Estimates, from a fitted model

For each compound: ML-estimated band gap E_g [eV]; ML-estimated thermal conductivity [W/(m K)]; ML-estimated melting point [K]; ML-estimated mean atomic volume [Å³]
Ga₁.₄₆Sb₀.₅₄Te₀.₁₅ 0.62 11.8 677 24
Pb₃MoSr₇O₁₅ 2.5 1.19 1754 15.3
orthorhombic Ho₀.₆Lu₁.₄Si₂O₇ (Pna2₁) 7.1 3.76 2110 12.3
Li6AsO5Br 5.5 2.54 1301 11.8
Au₅ZnTmO₁₀ 2.0 3.92 1308 12.7
Bi₂K₃Br₉ 2.6 0.331 778 36
K₂HgSe₂H₄O₂ 2.4 0.90 622 18.1
AlAs₀.₇₉Sb₀.₂₁ 1.8 21.2 1690 24
Cs₀.₀₁Rb₁.₉₉DyCu₃Se₄ 1.7 0.79 1304 24
Rb₀.₀₆K₀.₉₄AsCu₄S₄ 2.0 0.72 970 19.7
LiGa₀.₅In₀.₅Te₂ 1.8 2.78 945 30
Cs₂GeBr₆ 2.4 0.53 761 34
CsGa0.96In0.04Te2 1.8 0.80 989 40
Ba2As1.8Bi0.2Se5 1.4 0.51 1084 30
AlTa₄S₄Se₄ 0.27 2.33 1745 20
AgTi2N3 1.5 5.3 1763 11.8
Cu₀.₀₅Pt₀.₉₅C₂ 1.3 29.9 1493 11.8
I41/amd Y0.65VBi0.35Se4 0.69 0.98 1255 25
CuAl₀.₉₆Au₀.₀₄Br₄ 4.1 0.69 566 29
Na0.5GePb1.645Ba0.105S4 2.1 0.57 1029 25
Cr₅ScS₈ 0.8 2.14 1575 17.4
La0.8Gd0.2RhO3 1.4 3.27 1914 12.4
Cs₃Bi₁.₈₃Sb₀.₁₇Br₉ 2.6 0.230 959 38
cubic Lu₀.₈Gd₀.₂O₀.₇H₁.₆ (Fm3̄m) 3.1 2.49 1575 10.7